K2Sn2O3 (Pnma) by ML-HSE06 -> high-frequency dielectric constant 3.70
Ca4ScGa3 (R-3m) by ML-r2SCAN -> K0 39.2 GPa